| Compound | Space group | Case | Functional | Remark | Result |
|---|---|---|---|---|---|
| amorphous TaHfSiB (atomic ratio Ta:Hf:Si:B = 37:28:9:26) | - | - | ML-r2SCAN | a learned potential made the glass | formation energy -0.29 eV/atom |
| Ti2N2S | Immm, No. 71 | - | ML-r2SCAN | - | hole mass 0.35 m_e |
| tin diselenide | P-3m1, No. 164 | phosphorus on the selenium site (P_Se), in the growth that favours it most | ML-r²SCAN+rVV10 with HSE06 band edges | further charges may be stable | formation energy with Fermi level in mid gap 1.29 eV |
| Ba3LaNbSnO9 | Pmc21, No. 26 | - | ML-r²SCANh | - | static dielectric constant 30.2 |
| platinum (001)/lithium niobate-type lithium tantalate (10−10) | - | - | ML-r²SCAN+rVV10 with HSE06 band edges | - | electron barrier 2.17 eV |
| amorphous Al–Ba–Si–O–N (26.6 at.% Al, 14.8 at.% Ba, 2.2 at.% Si, 50.7 at.% O and 5.6 at.% N) | - | - | ML-r2SCAN | a learned potential made the glass | static dielectric constant 11.1 |
| interface between crystalline Zr3ReN4 and a-Al2O3 | - | - | ML-r2SCAN | a learned potential made the glass; this method failed a lab check | effective work function 4.39 eV |
| Gd3BrOF5 | Pmm2 | (001) surface | ML-r²SCAN+rVV10 | - | ionization potential 3.61 eV |
| OsSi2P4 | Cc, No. 9 | neutral vacant phosphorus site (Va_P), P-rich | ML-r2SCAN | - | formation energy 3.35 eV |
| interface between largely disordered Au3Ir and a-SiO2 | - | - | ML-r2SCAN | a learned potential made the glass | unrelaxed work of separation 0.24 J/m² |
| Bi4SnO7 | P-3m1 | - | ML-r²SCAN+rVV10 | - | electron effective mass 0.51 m_e |
| NdAl3BiB3O12(1 1 0) slab | P-1, No. 2 | - | ML-r2SCAN | 4f levels left out | ionization potential 6.71 eV |
| amorphous GePTe (atomic ratio Ge:P:Te = 17:49:34) | - | - | ML-r²SCAN+rVV10 | a learned potential made the glass | density 4.32 g/cm³ |
| ZnGeAs2 | I-42d | Ge on As's site | ML-DD-RSH-CAM | further charges may be stable | transition level above valence band (0/-1) 0.19 eV |
| calcium technetium hydride (Ca3TcH7) | P63/mmc, No. 194 | - | ML-r2SCAN | - | formation energy -0.60 eV/atom |
| ordered CdGeAs0.5P1.5 | C2, No. 5 | interstitial magnesium atom (Mg_i) | an ML model of the study of a defect (r²SCAN, against HSE06's band edges) | further charges may be stable | defect's formation energy in mid-gap, under the growth that favours it 2.26 eV |
| rubidium silver lead sulfide (RbAgPbS2) | Cmme, No. 67 | - | ML-r²SCAN+rVV10 | - | electron effective mass 0.42 m_e |
| amorphous Si–Al–Ca–O–N (17.8 at.% Si, 16.5 at.% Al, 9.1 at.% Ca, 31.2 at.% O and 25.5 at.% N) | - | - | ML-r²SCAN+rVV10 | a learned potential made the glass | Young's modulus 141 GPa |
| platinum | R-3m, No. 166 | Si at infinite dilution | ML-r²SCAN+rVV10 | - | heat of solution from its element -1.60 eV |
| Ba2OsP3 | P21/c | - | ML-r²SCAN+rVV10 | - | plasma frequency 1.52 eV |
| amorphous Si20.5Sc10.8Y4.7O64.1 | - | - | an ML model of a learned potential | - | density 3.05 g/cm³ |
| CeThN2Te | I4mm, No. 107 | - | ML-r2SCAN | without LO-TO splitting | highest zone-center phonon 530 cm-1 |
| Li3CeGe6Br19(0 1 0) slab | Cm, No. 8 | from the bulk band edges | ML-HSE06 | - | ionization potential 6.88 eV |
| Sc2ZnIr2 intermetallic | Immm, No. 71 | - | ML-r²SCAN, from the Fermi surface | - | mean plasma frequency 4.19 eV |